Hf6RhMg2 [P-62m]; ML-r²SCAN; shear modulus 45.4 GPa
Pb3Ba in contact with a-Al2O3; ML-r²SCAN (remark: a learned potential made the glass); work per unit area to separate the interface without relaxation 1.15 J m⁻²
CsNa3TiO4 [P-1]; ML-r²SCAN; shear modulus 22.1 GPa
(010) Au7Rh35Te12 surface [C2/m]; ML-BEEF-vdW, on RPBE's structures; ΔE_OH* (BEEF-vdW) 0.91 eV